Machine-learning estimates, not calculations

Within ML-HSE06, Ag in place of one Hf atom next to Na in place of one Hf atom in monoclinic HfO2 is found to have an energy gain upon Ag_Hf(-1) + Na_Hf(-3) → Ag_Hf–Na_Hf(-4) of 0.27 eV.
The V_Si-Na_i pair in α-quartz SiO2 was studied in surrogate HSE06 (remark: shallow levels aren't counted), where its ε(-1/-2) referenced to the valence band edge equals 4.41 eV.
Within surrogate HSE06, Ge on C's site next to interstitial vanadium (V, which isn't a vacancy) in 4H-SiC (P63mc) is found to have a binding energy (positive if they attract) (Fermi level at the valence band's top) of 0.35 eV.
Within ML-HSE06, a complex of F substituting for As and Ge substituting for Ga in cubic GaAs (remark: shallow levels aren't counted) is found to have a ε(+3/+1) referenced to the valence band edge of 0.13 eV.
Mg on Ge's site next to Y on Ge's site in α-quartz GeO2 (P3121) was studied in surrogate HSE06 (remark: shallow levels aren't counted), where its thermodynamic -1/-2 level above the valence band equals 3.83 eV.
Within surrogate HSE06, the 1NN complex of P on the Si sublattice with Ge occupying one Zr site in ZrSiO4 (I41/amd) is found to have a E_B (neutral) of 1.63 eV.
Ga replacing an O atom paired with a Li_Al substitution in alpha-Al2O3 (R-3c) was studied in estimated HSE06, where its energy released by the reaction Ga_O(-1) + Li_Al(-2) → Ga_O–Li_Al(-3) equals -0.8 eV.
Within ML-HSE06, the Ge_Si-Be_i complex in β-Si3N4 is found to have a E_B (neutral) of 1.53 eV.